Neural-network predictions for known or invented materials.

B5La6O45Sm9W5 (P3_121, trigonal), at 300 K by ML-r²SCAN -> isotopically pure lattice thermal conductivity 1.51 W/mK
Cr3Gd2S12 (P-1, triclinic), at 300 K by ML-r²SCAN -> isotopically pure lattice thermal conductivity 1.48 W/mK
AgAlBeTe3 (Cm, monoclinic), at 300 K by ML-r²SCAN+rVV10 -> isotopically pure lattice thermal conductivity 4.4 W/mK
F3O6Sc3U (P6_3/m, hexagonal), at 300 K by ML-r²SCAN -> isotopically pure lattice thermal conductivity 2.71 W/mK